Estimates from a network trained on simulations for known or invented materials

- LaAu8Bi3 (space group R3m): ML-r²SCAN electrical resistivity at 300 K 91 uOhm cm
- ScHfPt (space group Pnma, #62): ML-r²SCAN electrical resistivity at 300 K 79 uOhm cm
- Ti5NbN8 (space group Pmc21): ML-PBEsol electrical resistivity at 300 K 108 uOhm cm
- BaSr2FeO (space group P-3m1, #164): ML-r²SCAN electrical resistivity at 300 K 63 uOhm cm